Properties predicted by machine learning for known or invented materials.

film of zinc(0001) on lithium chloride (110) | ML-r2SCAN+rVV10 with HSE06 band edges | Schottky barrier height for electrons: 3.93 eV